Compound  Space group  Method  Hydrostatic piezoelectric strain coefficient (magnitude) [pC/N]
La6O16P2Ti  C2, No. 5  ML-r2SCAN meta-GGA  2.82